amorphous silicon magnesium oxide (Mg/(Si+Mg) = 0.37) by ML-DFT-HSE06 (remark: a learned potential made the glass) -> predicted gap with tail states 5.49 eV
a-Te-Ga-Ge (28 at.% Ga and 18 at.% Ge, balance Te) by ML-r2SCAN+D3 (remark: a learned potential made the glass) -> predicted gap without tail states 1.22 eV
a-SiMgYON (19.5 at.% Si, 13 at.% Mg, 10.8 at.% Y, 34.1 at.% O and 22.7 at.% N) by ML-DFT-HSE06 (remark: a learned potential made the glass) -> predicted gap with tail states 4.10 eV
a-Te-As-Ga-Se-S (31 at.% As, 21 at.% Ga, 8 at.% Se and 7 at.% S, balance Te) by ML-DFT-HSE06 (remark: a learned potential made the glass) -> predicted gap without tail states 1.65 eV
amorphous silicon titanium strontium oxide (Ti/(Si+Ti+Sr) = 0.18, Sr/(Si+Ti+Sr) = 0.07) by ML-DFT-HSE06 (remark: a learned potential made the glass) -> predicted gap with tail states 4.71 eV
amorphous As13Si9Ga5Se73 by ML-DFT-HSE06 (remark: a learned potential made the glass) -> predicted gap without tail states 2.24 eV
amorphous aluminum strontium oxide (Sr/(Al+Sr) = 0.48) by ML-DFT-HSE06 (remark: a learned potential made the glass) -> predicted gap with tail states 4.66 eV
a-SiScON (21.4 at.% Si, 14.9 at.% Sc, 60.5 at.% O and 3.2 at.% N) by ML-DFT-r2SCAN (remark: a learned potential made the glass) -> predicted gap with tail states 3.80 eV
a-S-Sb-Ge (18 at.% Sb and 16 at.% Ge, balance S) by ML-r2SCAN+D3 (remark: a learned potential made the glass) -> predicted gap without tail states 2.18 eV
amorphous Ge17As13Si13Te45Se12 by ML-DFT-HSE06 (remark: a learned potential made the glass) -> predicted gap without tail states 1.56 eV
amorphous Ge36Si6As3S48Se7 by ML-r2SCAN+D3 (remark: a learned potential made the glass) -> predicted gap without tail states 1.93 eV
amorphous Sr42Si41La17 oxynitride with 33% N by ML-DFT-HSE06 (remark: a learned potential made the glass) -> predicted gap with tail states 3.53 eV
a-S-As-Te-Ge (26 at.% As, 14 at.% Te and 13 at.% Ge, balance S) by ML-r2SCAN+D3 (remark: a learned potential made the glass) -> predicted gap without tail states 1.75 eV
amorphous tantalum silicon lanthanum oxide (Si/(Ta+Si+La) = 0.37, La/(Ta+Si+La) = 0.05) by ML-DFT-HSE06 (remark: a learned potential made the glass) -> predicted gap with tail states 4.95 eV
a-LaSiTiON (18.3 at.% La, 17.9 at.% Si, 1.9 at.% Ti, 52.1 at.% O and 9.9 at.% N) by ML-DFT-HSE06 (remark: a learned potential made the glass) -> predicted gap with tail states 4.28 eV
a-SiAlON (32.7 at.% Si, 3.2 at.% Al, 51.9 at.% O and 12.2 at.% N) by ML-DFT-r2SCAN (remark: a learned potential made the glass) -> predicted gap with tail states 4.11 eV
a-SiMgON (23.5 at.% Si, 18.4 at.% Mg, 43.6 at.% O and 14.5 at.% N) by ML-DFT-r2SCAN (remark: a learned potential made the glass) -> predicted gap with tail states 3.39 eV
a-S-Ge-Si (18 at.% Ge and 11 at.% Si, balance S) by ML-DFT-HSE06 (remark: a learned potential made the glass) -> predicted gap without tail states 3.25 eV
amorphous Ge31Si13Se56 by ML-DFT-HSE06 (remark: a learned potential made the glass) -> predicted gap without tail states 2.19 eV
a-GaAlMgON (20 at.% Ga, 20 at.% Al, 2.5 at.% Mg, 47.8 at.% O and 9.8 at.% N) by ML-DFT-r2SCAN (remark: a learned potential made the glass) -> predicted gap with tail states 2.83 eV
amorphous Al59Si35Ta6 oxynitride with 34% N by ML-DFT-HSE06 (remark: a learned potential made the glass) -> predicted gap with tail states 4.07 eV
amorphous aluminum silicon oxide (Al₀.₈Si₀.₂O₁.₆) by ML-DFT-r2SCAN (remark: a learned potential made the glass) -> predicted gap with tail states 4.29 eV
amorphous yttrium silicon oxide (Y₀.₇₇Si₀.₂₃O₁.₆₁₅) by ML-DFT-HSE06 (remark: a learned potential made the glass) -> predicted gap with tail states 5.23 eV
amorphous yttrium tantalum silicon oxide (Ta/(Y+Ta+Si) = 0.37, Si/(Y+Ta+Si) = 0.2) by ML-DFT-HSE06 (remark: a learned potential made the glass) -> predicted gap with tail states 5.07 eV